Neural-network predictions for materials that may not exist (not simulated directly):

When Cuᵢ diffusion in copper(I) gallium oxide in R-3m (ion charge: 1, path: the easiest) is calculated with ML-r²SCAN on a learned potential's paths, the E_mig is 0.09 eV.

When gallium vacancy (V_Ga) diffusion in ordered Ta₀.₆Nb₀.₄Ga₃O₇ in P-6 (ion charge: 3, path: the easiest) is calculated with ML-r²SCAN on a learned potential's paths, the E_mig is 1.47 eV.

We ran ML-r²SCAN+U on a learned potential's paths on oxygen vacancy (V_O) diffusion in Fe₂UO₆ in P-31m (ion charge: -2, path: the easiest) and found that its E_mig is 0.92 eV.

When Cuᵢ diffusion in CZGeS in Pmn2₁ (ion charge: 1, path: the easiest) is calculated with ML-r²SCAN on a learned potential's paths, the E_mig is 0.18 eV.

We ran ML-r²SCAN on a learned potential's paths on vanadium vacancy (v_V) diffusion in V₂GaZr in P6₃/mmc (path: the easiest) and found that its E_mig is 1.03 eV.

We ran ML-r²SCAN on a learned potential's paths on bismuth vacancy (V_Bi) diffusion in TaBiO₄ in Pnna (ion charge: 3, path: the easiest) and found that its E_mig is 2.24 eV.

We ran ML-HSE06 on a learned potential's paths on Ag migration by the interstitial mechanism in LuAgTe2 in P3m1 (charge: 1, path: the easiest) and found that its E_mig is 0.22 eV.

When Alᵢ diffusion in Ni₂AlO₂(BO₃) in Pbam (ion charge: 1, path: the easiest) is calculated with ML-HSE06 on a learned potential's paths, the E_mig is 1.30 eV.

When zirconium vacancy (V_Zr) diffusion in ZrIrBi in P-62m (path: the easiest) is calculated with ML-r²SCAN on a learned potential's paths, the E_mig is 2.43 eV.

When lutetium vacancy (V_Lu) diffusion in lutetium orthoniobate in P2/c (ion charge: 3, path: the easiest) is calculated with ML-r²SCAN on a learned potential's paths, the E_mig is 2.68 eV.

We ran ML-r²SCAN on a learned potential's paths on Mgᵢ diffusion in Mg₅Au₂ in Ibam (path: the easiest) and found that its E_mig is 0.24 eV.

When Seᵢ diffusion in ordered Hg₀.₅Zn₀.₅Se in R3m (path: the easiest) is calculated with ML-HSE06 on a learned potential's paths, the E_mig is 0.22 eV.

When oxygen vacancy (V_O) diffusion in Sb₂BiO₂ in I4/mmm (path: the easiest) is calculated with ML-r²SCAN on a learned potential's paths, the E_mig is 0.60 eV.

When Ru migration by the vacancy mechanism in Ru in Fm-3m (path: the easiest) is calculated with ML-r²SCAN on a learned potential's paths, the E_mig is 2.04 eV.

When Asᵢ diffusion in Si₂BAs in I-42d (path: the easiest) is calculated with ML-HSE06 on a learned potential's paths, the E_mig is 0.79 eV.

When O migration by the vacancy mechanism in Ce3Zr5O16 in C222 (charge: -2, path: the easiest) is calculated with ML-r²SCAN+rVV10 on a learned potential's paths, the E_mig is 0.59 eV.

We ran ML-HSE06 on a learned potential's paths on Feᵢ diffusion in FePa₂S₆ in P2₁/c (ion charge: 1, path: the easiest) and found that its E_mig is 0.99 eV.

When Srᵢ diffusion in SrCdIn₄ in Cmcm (path: the easiest) is calculated with ML-r²SCAN on a learned potential's paths, the E_mig is 0.58 eV.

We ran ML-HSE06 on a learned potential's paths on gallium vacancy (V_Ga) diffusion in PdGa₂O₅ in R-3m (ion charge: 2, path: the easiest) and found that its E_mig is 1.41 eV.

We ran ML-r²SCAN on a learned potential's paths on Nb migration by the vacancy mechanism in Zr3Nb2C in P4132 (path: the easiest) and found that its E_mig is 1.25 eV.

When Inᵢ diffusion in Yb₃Al₃InGa₉Sb₁₆ in P-43m (ion charge: 3, path: the easiest) is calculated with ML-r²SCAN+rVV10 on a learned potential's paths, the E_mig is 0.57 eV.

When Cuᵢ diffusion in KCu₂TaS₄ in Ama2 (ion charge: 1, path: the easiest) is calculated with ML-HSE06 on a learned potential's paths, the E_mig is 0.28 eV.

When gallium vacancy (V_Ga) diffusion in Mg₂Ti₄Ga₂O₁₃ in Cmcm (ion charge: 2, path: the easiest) is calculated with ML-r²SCAN on a learned potential's paths, the E_mig is 1.43 eV.

When bromine vacancy (V_Br) diffusion in nickelous bromide in R-3m (ion charge: -1, path: the easiest) is calculated with ML-r²SCAN+U+rVV10 on a learned potential's paths, the E_mig is 1.15 eV.

We ran ML-r²SCAN on a learned potential's paths on silicon vacancy (V_Si) diffusion in ordered TiGe₀.₁₂₅Si₀.₈₇₅ in P-1 (path: the easiest) and found that its E_mig is 0.96 eV.

When tellurium vacancy (V_Te) diffusion in Y₄MnTe₇ in Cm (ion charge: -2, path: the easiest) is calculated with ML-HSE06 on a learned potential's paths, the E_mig is 1.12 eV.

We ran ML-r²SCAN on a learned potential's paths on Cr migration by the vacancy mechanism in Cs2KCrF6 in Fm-3m (charge: 1, path: the easiest) and found that its E_mig is 2.89 eV.

When oxygen vacancy (V_O) diffusion in dicalcium lead tetraoxide in Cmce (ion charge: -2, path: the easiest) is calculated with ML-r²SCAN on a learned potential's paths, the E_mig is 0.63 eV.

We ran ML-r²SCAN on a learned potential's paths on aluminum vacancy (V_Al) diffusion in PrAu₂Al₂ in P4/nmm (path: the easiest) and found that its E_mig is 1.57 eV.

We ran ML-HSE06 on a learned potential's paths on calcium vacancy (V_Ca) diffusion in calcium monoaluminate in Pnma (ion charge: 2, path: the easiest) and found that its E_mig is 1.02 eV.

When selenium vacancy (V_Se) diffusion in diyttrium triselenide in R-3m (ion charge: -2, path: the easiest) is calculated with ML-HSE06 on a learned potential's paths, the E_mig is 1.43 eV.

We ran ML-HSE06 on a learned potential's paths on calcium vacancy (V_Ca) diffusion in Ca₂Ta₆O₁₅(TeO₃)₂ in C2/m (ion charge: 2, path: the easiest) and found that its E_mig is 2.76 eV.